ML estimates for materials that may not exist:

Task: estimate the ML-r2SCAN result for Ca2Rh5B2Sb (P4/mbm).
Answer: daylight transmittance of a 10 nm film 27.1 %

Task: estimate the ML-r2SCAN+rVV10 result for In2Sn3Bi2 (Pnnm).
Answer: daylight transmittance of a 10 nm film 12.7 %

Task: estimate the ML-r2SCAN result for ErCo4P2 (P42/mnm).
Answer: daylight transmittance of a 10 nm film 23.2 %

Q: What does ML-r2SCAN give for Y2MnZnC (P4/mmm)?
A: The daylight transmittance of a 10 nm film is 29.7 %.

Q: What does ML-r2SCAN give for Zr3AlB4 (Pmmm)?
A: The daylight transmittance of a 10 nm film is 23.0 %.

Q: What does ML-r2SCAN give for Ti16Zn20In3Fe (I4/mmm)?
A: The daylight transmittance of a 10 nm film is 22.3 %.

Q: What does ML-r2SCAN+rVV10 give for CaLa4Y3Se8 (R-3m)?
A: The daylight transmittance of a 10 nm film is 75.3 %.

Q: What does ML-r2SCAN give for V2CoNi (I4/mmm)?
A: The daylight transmittance of a 10 nm film is 12.4 %.

Q: What does ML-r2SCAN give for HfTi5SiMo (R3m)?
A: The daylight transmittance of a 10 nm film is 18.1 %.

Task: estimate the ML-r2SCAN result for HfSc2Ti9Ir6 (Imma).
Answer: daylight transmittance of a 10 nm film 18.8 %

Q: What does ML-r2SCAN give for BaIrPF (P4/nmm)?
A: The daylight transmittance of a 10 nm film is 52.9 %.

Q: What does ML-r2SCAN give for Hf2TlN (P6_3/mmc)?
A: The daylight transmittance of a 10 nm film is 21.3 %.

Q: What does ML-r2SCAN give for HfW5Pd4 (P4/mmm)?
A: The daylight transmittance of a 10 nm film is 18.6 %.

Q: What does ML-r2SCAN give for MgPt4Sn2Ga (P4/mmm)?
A: The daylight transmittance of a 10 nm film is 27.4 %.

Q: What does ML-r2SCAN give for Ag2Au3Si6 (Cmmm)?
A: The daylight transmittance of a 10 nm film is 20.8 %.

Q: What does ML-r2SCAN give for Y2Au3Ga4Al (P-4m2)?
A: The daylight transmittance of a 10 nm film is 23.4 %.